Estimates for ideal, clean interfaces

When tetragonal CuAl<sub>2</sub>(211) on a hexagonal Mg(10-11) substrate is calculated with estimated r2SCAN+rVV10, the work of separation is 1.84 J/m².

We ran estimated r2SCAN+rVV10 on orthorhombic Cs<sub>2</sub>S<sub>3</sub>(110) on a wurtz-stannite Cu<sub>2</sub>MgSiSe<sub>4</sub>(010) substrate and found that its work of separation is 0.39 J/m².

We ran estimated r2SCAN+rVV10 on Amm2 BaTiO3(100) on I4/mmm La2O2Te(101) and found that its work of separation is 1.7 J/m².

We ran estimated r2SCAN+rVV10 on 3C-Ag(110) on a hexagonal Hf(10-11) substrate and found that its work of separation is 3.04 J/m².